| Compound | Space group | Method | K/G |
|---|---|---|---|
| Na2MgGe | P63/mmc | ML-r²SCAN | 1.256 |